Estimates for ideal, clean interfaces

| crystal | functional | remark | ideal work of separation [J/m2] |
|---|---|---|---|
| SrBr2(110) (P4/n)/KDyS2(0001) (R-3m) interface | ML-predicted r2SCAN+rVV10 | - | 0.53 |
| Fm-3m Pt(110) on P3121 AlAsO4(10-12) | ML-predicted r2SCAN+rVV10 | this method failed a lab check: work of separation | 1.99 |
| Pm-3m Cu3Au(111) on P6/mmm ThIr5(11-21) | ML-predicted r2SCAN+rVV10 | - | 3.68 |
| Co2Si(100) (Pnma)/MgCu2(110) (Fd-3m) interface | ML-predicted r2SCAN+rVV10 | - | 3.91 |